Predictions of a model fitted to DFT for possibly hypothetical materials

Sc4CuAgGe2 (R-3m); ML-r2SCAN; L* 73.5
GdMn3C (Pm-3m); ML-r2SCAN; L* 73.7
Sc3Nb (Fm-3m); ML-r2SCAN; L* 77.2
Ca3Mg7Cu2 (R-3m, No. 166); ML-r2SCAN; L* 90.3
BaMg5Ga3AgBi (Pm, No. 6); ML-r2SCAN; L* 82.5
CaSbIr (C2/m, No. 12); ML-r2SCAN; L* 72.6
CaCo3Sn2 (P6_3/mmc, No. 194); ML-r2SCAN; L* 75.7
Hf9Zn2Cd4Ge3 (P-3m1, No. 164); ML-r2SCAN; L* 76.4
Ba2GeSbP (P21/m); ML-r2SCAN+rVV10; L* 64.7
CaPdIn2 (P4/nmm); ML-r2SCAN; L* 87.4
PdIrTe6 (R-3, No. 148); ML-r2SCAN; L* 84.7
Ti9Te3C5 (C2/m, No. 12); ML-r2SCAN; L* 71.7